Surrogate-model predictions

Q: What does surrogate r2SCAN+rVV10 give for the LaInO3(010) (orthorhombic perovskite type)/Be(0001) interface (remark: this method failed a lab check: a work of adhesion's change between two substrates)?
A: The work of interfacial separation per unit area is 2.2 J/m².

Q: What does surrogate r2SCAN+rVV10 give for P63/mmc Sm(0001) on P212121 BaGeO3(001) (remark: this method failed a lab check: work of separation)?
A: The interface separation energy is 1.2 J/m².

Q: What does surrogate r2SCAN+rVV10 give for MgCu2-type HfMo2(110) on top of orthorhombic LaFeO3(100) (remark: this method failed a lab check: work of separation)?
A: The interface separation energy is 3 J/m².

Task: estimate the surrogate r2SCAN+rVV10 result for tetragonal Y2BiO2(101) on top of hexagonal YB2(10-11).
Answer: interface separation energy 1.4 J/m²

Q: What does surrogate r2SCAN+rVV10 give for cubic CdSe(110) on top of pyrite-type PtAs2(100)?
A: The interface separation energy is 0.7 J/m².

Q: What does surrogate r2SCAN+rVV10 give for cubic FeNi3(110) on top of B1 LuN(100) (remark: this method failed a lab check: work of separation)?
A: The interface separation energy is 3 J/m².

Q: What does surrogate r2SCAN+rVV10 give for TaN(10-10) [P-62m] on top of hexagonal Mg(0001)?
A: The interface separation energy is 2.9 J/m².

Task: estimate the surrogate r2SCAN+rVV10 result for orthorhombic Ta5B6(010) on top of cubic PdCu3(110).
Answer: interface separation energy 3.8 J/m²

Q: What does surrogate r2SCAN+rVV10 give for the Ga-terminated Ti2GaC(0001) (211 MAX type)/Co(0001) interface (remark: this method has passed no lab check, and failed one on pairs that react)?
A: The work of interfacial separation per unit area is 3.9 J/m².

Q: What does surrogate r2SCAN+rVV10 give for monoclinic NbSb2(10-1) on top of hexagonal WS2(0001) (remark: this method failed a lab check: work of separation)?
A: The interface separation energy is 0.3 J/m².

Q: What does surrogate r2SCAN+rVV10 give for Pm-3n W(110) on Pbam Pb3O4(100) (remark: this method failed a lab check: work of separation)?
A: The interface separation energy is 3.2 J/m².

Q: What does surrogate r2SCAN+rVV10 give for CsCl-type TiRe(110) on top of fcc Cu(100)?
A: The interface separation energy is 4.5 J/m².

Task: estimate the surrogate r2SCAN+rVV10 result for tetragonal Sn(101) on top of D03-ordered Fe3Al(110).
Answer: interface separation energy 2.4 J/m²

Q: What does surrogate r2SCAN+rVV10 give for orthorhombic Ni2Si(001) on top of CuAu-I-type MnPt(110)?
A: The interface separation energy is 3.7 J/m².

Task: estimate the surrogate r2SCAN+rVV10 result for R-3m Y2C(10-14) on Fm-3m Pt(110).
Answer: interface separation energy 4.5 J/m²

Task: estimate the surrogate r2SCAN+rVV10 result for body-centered cubic Mo(100) on top of cubic LaMg2(111).
Answer: interface separation energy 3 J/m²

Task: estimate the surrogate r2SCAN+rVV10 result for cubic NiMnSb(100) on top of tetragonal YSi2(001).
Answer: interface separation energy 3.7 J/m²

Q: What does surrogate r2SCAN+rVV10 give for tetragonal TaO2(100) on top of tetragonal TiAlN2(001) [rock salt (100)]?
A: The interface separation energy is 2.3 J/m².

Task: estimate the surrogate r2SCAN+rVV10 result for cubic ScPdSb(100) on top of cubic AgBr(100).
Answer: interface separation energy 1 J/m²

Task: estimate the surrogate r2SCAN+rVV10 result for tetragonal Mn2Au(001) on top of orthorhombic PbBr2(001) (remark: this method failed a lab check: work of separation).
Answer: interface separation energy 0.9 J/m²

Task: estimate the surrogate r2SCAN+rVV10 result for hexagonal Li3P(10-10) on top of cubic ZnTe(111)A.
Answer: interface separation energy 1 J/m²

Task: estimate the surrogate r2SCAN+rVV10 result for Mn5Si3-type Ti5Si3(10-10) on top of monoclinic InTaO4(110) (remark: this method failed a lab check: work of separation).
Answer: interface separation energy 3.3 J/m²

Q: What does surrogate r2SCAN+rVV10 give for P63/mmc Ta2AlC(0001) on Pnma BaCO3(001) (remark: this method failed a lab check: work of separation)?
A: The interface separation energy is 0.6 J/m².

Task: estimate the surrogate r2SCAN+rVV10 result for ζ-Fe2N-type W2C(101) on top of trigonal Nd2O2Se(0001) (remark: this method failed a lab check: work of separation).
Answer: interface separation energy 2.1 J/m²